{"formula": "amorphous Sb14As15Si9S40Se22", "xc": "ML-HSE06 hybrid DFT", "remark": "a learned potential made the glass", "predicted band gap excluding tail states [eV]": 2.53}
{"formula": "glassy Ta2O5-Bi2O3-Al2O3-WO3 (molar ratio 71.8:17.5:4.9:5.8)", "xc": "ML-r²SCAN+rVV10", "remark": "a learned potential made the glass", "elastic modulus [GPa]": 80}
{"formula": "monoclinic NaPS3", "sg": "#12", "case": "interchange of one Na atom and one P atom, charge: 0", "xc": "ML-r²SCAN+rVV10", "defect formation energy E_form of a closely spaced antisite pair [eV]": 2.92}
{"formula": "trigonal Ca3Cu3Ge3Bi3Te10", "sg": "#156", "xc": "ML-r2SCAN meta-GGA", "predicted E_gap [eV]": 0.49}
{"formula": "RbLuSe2(10-14)/silicon(110) junction, lattice match 2", "xc": "ML-r²SCAN+rVV10", "remark": "this method failed a lab check", "W_sep [J/m^2]": 0.72}
{"formula": "AgCoTe2", "sg": "P-3m1", "xc": "ML-r²SCAN+rVV10, quasi-harmonic to first order", "r2SCAN-calculated average linear thermal expansivity at T = 300 K [ppm/°C]": 16.4}
{"formula": "orthorhombic Ag3Zn13", "sg": "#38", "xc": "ML-r2SCAN meta-GGA", "plasma frequency ω_p [eV]": 7.86}
{"formula": "rhombohedral Ba3CuAu2Se3F3", "sg": "#160", "xc": "ML-r2SCAN meta-GGA", "effective hole mass [mₑ]": 1.09}
{"formula": "glassy Si0.71Sc0.2Al0.09O1.47N0.26", "xc": "an ML model of a learned potential", "mass per unit volume [g/cm^3]": 2.65}
{"formula": "antimony(0001)–vanadium nitride (001) interface", "xc": "ML-r²SCAN+rVV10", "remark": "this method failed a lab check", "W_sep [J/m^2]": 0.64}
{"formula": "tetragonal TlDyTe4", "sg": "#125", "case": "interchange of one Dy atom and one Tl atom, charge: 0", "xc": "ML-r²SCAN+rVV10", "defect formation energy E_form of a closely spaced antisite pair [eV]": 1.44}
{"formula": "1L-MoTe2 supported on tin(100)", "xc": "ML-r²SCAN+rVV10", "unrelaxed separation energy per unit area [J/m^2]": 0.42}
{"formula": "Ca5InGa2", "sg": "I4/mcm", "xc": "ML-r2SCAN meta-GGA", "plasma frequency ω_p [eV]": 2.21}
{"formula": "HfTi32W2C11N6", "sg": "P4/nmm", "xc": "ML-r2SCAN meta-GGA", "modulus of rigidity [GPa]": 122}
{"formula": "tetragonal Na4HgTe2", "sg": "#123", "case": "(110)-oriented surface", "xc": "ML-r²SCAN+rVV10", "E_vac − E_VBM [eV]": 3.99}
{"formula": "monoclinic NaBiSi2O6", "sg": "#14", "xc": "ML-r2SCAN meta-GGA", "E_f [eV per atom]": -2.48}